| Formula | Method | Remark | Result |
|---|---|---|---|
| a-Sb11Se46Te43 | ML-r2SCAN with HSE06's shift | a learned potential made the glass; this method failed a lab check | predicted optical band gap Eg from the Tauc plot 0.70 eV |
| cubic TiC(100) contact on triclinic In4Sn3O12(01-1) | ML-r2SCAN+rVV10 with HSE06 band edges | this method failed a lab check | electron barrier height -0.26 eV |